Predictions of a model fitted to DFT for materials that may not exist (not first-principles results)

Calculations on In0.5625Ga0.4375As/AlAs0.375Sb0.625 on AlP(001) with ML-HSE06+SOC (remark: this method failed a lab check) yield a valence band step from AlAs0.375Sb0.625 to In0.5625Ga0.4375As of -0.19 eV.